{"formula": "2L-CuS2Cl", "xc": "ML-r²SCAN+rVV10", "remark": "this method failed a lab check", "W_sep [J/m²]": 0.273}
{"formula": "2L-AcTe5", "xc": "ML-r²SCAN+rVV10", "remark": "this method failed a lab check", "W_sep [J/m²]": 0.340}
{"formula": "bilayer K2Sn(OH)6", "xc": "ML-r²SCAN+rVV10", "remark": "this method failed a lab check", "W_sep [J/m²]": 0.424}
{"formula": "2L-Mg(OH)2", "xc": "ML-r²SCAN+rVV10", "remark": "this method failed a lab check", "W_sep [J/m²]": 0.553}
{"formula": "bilayer NaInCl4O12", "xc": "ML-r²SCAN+rVV10", "remark": "this method failed a lab check", "W_sep [J/m²]": 0.327}
{"formula": "2L-PdAsTe", "xc": "ML-r²SCAN+rVV10", "remark": "this method failed a lab check", "W_sep [J/m²]": 0.534}
{"formula": "2L-CoBiTeO6", "xc": "ML-r²SCAN+rVV10", "remark": "this method failed a lab check", "W_sep [J/m²]": 0.490}
{"formula": "2L-ZrNI", "xc": "ML-r²SCAN+rVV10", "remark": "this method failed a lab check", "W_sep [J/m²]": 0.261}
{"formula": "2L-PdSe", "xc": "ML-r²SCAN+rVV10", "remark": "this method failed a lab check", "W_sep [J/m²]": 0.573}
{"formula": "2L-Ta3SiTe6", "xc": "ML-r²SCAN+rVV10", "remark": "this method failed a lab check", "W_sep [J/m²]": 0.362}
{"formula": "2L-NbNi2Te2", "xc": "ML-r²SCAN+rVV10", "remark": "this method failed a lab check", "W_sep [J/m²]": 0.376}
{"formula": "bilayer TaFe2Te3", "xc": "ML-r²SCAN+rVV10", "remark": "this method failed a lab check", "W_sep [J/m²]": 0.340}